Properties predicted by machine learning for known or invented materials (not simulated directly)

We ran ML-r2SCAN meta-GGA on La₃O₇Sb (Cmcm) and found that its refractive index is 2.04.